Formula  Functional  Remark  Schottky barrier to the conduction band [eV]
ZrPd₃ contact on 6H-SiC(0001̄)  ML-r2SCAN with HSE06 band edges  this method failed a lab check  1.02
WRh3 on 6H-SiC(000-1)  ML-r2SCAN with HSE06 band edges  this method failed a lab check  1.02
TiRu contact on InAs(110)  ML-r2SCAN with HSE06 band edges  this method failed a lab check  -0.49
Nb₅Si₃ contact on InAs(110)  ML-r2SCAN with HSE06 band edges  this method failed a lab check  -0.46
ScGa2 on GaAs(001)  ML-r2SCAN with HSE06 band edges  this method failed a lab check  0.40
Mo3Ge on c-BN(001)  ML-r2SCAN with HSE06 band edges  this method failed a lab check  3.41
W₅Si₃ contact on Si(110)  ML-r2SCAN with HSE06 band edges  this method failed a lab check  0.54
Yb₃Ge₅ contact on β-Ga₂O₃(2̄01)  ML-r2SCAN with HSE06 band edges  this method failed a lab check  -0.17